Estimated by a model fitted to DFT

Compound, Symmetry, System, Method, Migration barrier [eV]
3C-silicon carbide, -, "Inᵢ migration, q = +1", ML-HSE06, 1.8
rhombohedral lanthanum aluminate, -, "Taᵢ migration, q = +3", ML-predicted r²SCAN, 2.12
BN, F-43m, "Pd migration by the interstitial mechanism, zinc-blende, charge 0", ML-estimated r²SCAN, 1.1
rhombohedral yttrium oxyfluoride, -, "V_Y-mediated Zr_Y diffusion, q = -2", ML-r²SCAN, 3.26
Ru, P63/mmc, "Se migration by the vacancy mechanism, hcp, on Ru's site, paired with a vacancy of Ru", ML-estimated r²SCAN, 2.02
C, Fd-3m, "Bi migration by the vacancy mechanism, diamond-cubic, on C's site, paired with a vacancy of C, charge +1", ML-predicted HSE06, 10.71
anatase titanium dioxide, -, "Snᵢ migration, q = +2", surrogate r²SCAN, 1.22
zincblende cadmium telluride, -, "V_Cd-mediated Si_Cd diffusion, q = 0", ML-predicted r²SCAN, 1.91
θ-alumina, -, "V_Al-mediated Fe_Al diffusion, q = -4", surrogate r²SCAN, 2.47
wurtzite beryllium oxide, -, "V_O-mediated F_O diffusion, q = +1", ML-HSE06, 4.81
wurtzite zinc oxide, -, "Pᵢ migration, q = +1", surrogate r²SCAN, 1.21
diamond-cubic germanium, -, "Crᵢ migration, q = +3", estimated r²SCAN, 0.9
monoclinic hafnium oxide, -, "Coᵢ migration, q = +1", ML-r²SCAN, 2.99
wurtzite aluminum nitride, -, "Hfᵢ migration, q = +4", estimated HSE06, 1.88
rocksalt tantalum carbide, -, V_Ta-mediated Ge_Ta diffusion, estimated r²SCAN, 4.43
BAs, F-43m, "Ta migration by the interstitial mechanism, zinc-blende, charge +4", ML-r²SCAN, 2.75
rocksalt magnesium oxide, -, "Cᵢ migration, q = -2", ML-r²SCAN, 2.24
Ga2O3, C2/m, "Cd migration by the vacancy mechanism, β-phase, on Ga's site, paired with a vacancy of Ga, charge -4", ML-HSE06, 2.09
bixbyite indium oxide, -, "V_In-mediated Li_In diffusion, q = -5", surrogate HSE06, 1.67
zircon-type ZrSiO₄, -, "Feᵢ migration, q = +1", ML-estimated HSE06, 0.41
rutile germanium dioxide, -, "Mnᵢ migration, q = +2", ML-predicted r²SCAN, 0.44
fluorite-type calcium fluoride, -, "V_Ca-mediated Sc_Ca diffusion, q = -1", estimated r²SCAN, 2.2
cuprite cuprous oxide, -, "Nᵢ migration, q = 0", ML-predicted r²SCAN, 0.92